Estimates, from a fitted model

# ML-estimated dielectric constant; ML-estimated volume per atom [Å^3]; ML-estimated bulk modulus [GPa]; ML-estimated energy gap [electronvolts]
Ca₃Se₉Bi₄ is 70 27.8 45.6 0.64
MgLa₂Sr₂Te₂O₁₂ is 16 13.42 123 4.16
Hg2Bi3I13 is 12 41.3 13.1 1.88
Y₀.₄₃Yb₀.₅₇PO₄ is 9 11.87 140 4.47
CoRbI₃ is 7.0 36.6 14.1 2.15
Co₂O₃ is 13 8.95 236 1.51
CeNa₈C₆O₁₈ is 6.8 12.22 42.1 3.76
Mg0.99Co0.01O is 10 9.27 166 6.34
Zr₂Tb₂O₇ is 34 13.25 170 4.71
FeGdRb₂Si₄O₁₂ is 7.2 14.89 76 3.61
La2Ti3N6 is 54 13.10 161 1.36
MgNiSnO4 is 9 11.12 164 3.23
TlNdO₃ is 20 14.59 141 2.42
Ba₂Mg₀.₉₈Zn₀.₀₂WO₆ is 18 13.30 136 3.60
CoEr₃H₁₂ is 14 8.42 76 2.34
NdK₂CsO₃ is 13 21.8 42.0 3.77
Li0.256MnH0.064O2.16 is 14 10.53 94 1.42
Tm₂CaO₄ (Pnma) is 20 13.55 125 5.62
IrPrBaO₄ (I4/mmm) is 18 14.73 136 1.34
Ga₃ErCa₄O₁₀ is 12 13.67 113 5.06
FeTa₂Ba₃O₉ (P3̄m1) is 29 13.77 146 2.18
Si₁.₈Ge₀.₂N₂O is 6.4 11.98 135 5.97
Cl₃Co is 5.4 21.5 23.1 2.27
YbSO₃ (Pnma) is 10 12.94 91 3.01